orthorhombic ScHf$_2$N$_3$ (Immm), neutral nitrogen-site vacancy, N-rich by ML-DFT (r2SCAN) -> defect formation enthalpy ΔH$_f$ 4.03 eV
NiAl(110) on MgAl2O4(001) (spinel structure) by ML-r²SCAN+rVV10 (remark: this method failed a lab check) -> work of separation 0.65 J m-2